(110) VAg3Te4 surface in P-43m, from the bulk band edges by ML-HSE06 -> ionization potential 4.7 eV
GdCuF2 in P63/mmc, (10-10) surface, from the bulk band edges by ML-r2SCAN -> ionization potential 4.2 eV
(123) GaInCdS4 surface in I-4, from the bulk band edges by ML-r2SCAN+rVV10 -> ionization potential 6.9 eV
(100) Mn3K2S4 surface in P2/c, from the bulk band edges by ML-HSE06 -> ionization potential 4.2 eV
AsF5 (arsenic pentafluoride) in C2/c, (10-1) surface plane, from the bulk band edges by ML-HSE06 -> ionization potential 12.0 eV
KNdAg2S3O12 in Pmmm, (111) surface, from the bulk band edges by ML-HSE06 (remark: 4f levels left out) -> ionization potential 6.9 eV
AuBiTe2 in R-3m, (10-17) surface, from the bulk band edges by ML-r2SCAN -> ionization potential 5.0 eV
(10-2) Al4Bi2SrO10 surface in P2_1/c, from the bulk band edges by ML-r2SCAN -> ionization potential 6.2 eV
(010) HgCd3Zn2S6 surface in Cmc2_1, from the bulk band edges by ML-r2SCAN+rVV10 -> ionization potential 6.2 eV
(221) Li2TeS3 surface in Cmc2_1, from the bulk band edges by ML-HSE06 -> ionization potential 6.2 eV
SnPtF6 in R-3, (0001) surface, from the bulk band edges by ML-r2SCAN+U -> ionization potential 8.3 eV
(10-10) RuGe2 surface in P6_122, from the bulk band edges by ML-r2SCAN -> ionization potential 4.4 eV
(311) Cd2SSe surface in Fm-3m, from the bulk band edges by ML-r2SCAN+rVV10 -> ionization potential 5.8 eV
(010) Zn3Te2S surface in Cc, from the bulk band edges by ML-r2SCAN+rVV10 -> ionization potential 5.5 eV
(010) ZrSc2TeO8 surface in Cmmm, from the bulk band edges by ML-HSE06 -> ionization potential 8.5 eV
(31-1) Cd3Be5Li8O12 surface in C2/m, from the bulk band edges by ML-r2SCAN -> ionization potential 5.2 eV